# Surrogate-model predictions for real and hypothetical materials (not simulated directly)

ML-r2SCAN+rVV10 shifted to the HSE06 gap run on C8H8BrCuN2 (space group P-1) finished: refractive index n (λ → ∞) = 1.87
ML-r2SCAN+rVV10 shifted to the HSE06 gap run on C7H5Br5OTi (space group P-1) finished: refractive index n (λ → ∞) = 1.98
ML-r2SCAN+rVV10 shifted to the HSE06 gap run on AsH16C20Cl3O4 (space group P21/c) finished: refractive index n (λ → ∞) = 1.80
ML-r2SCAN shifted to the HSE06 gap run on La4MnOS6 (space group P63mc) finished: refractive index n (λ → ∞) = 2.50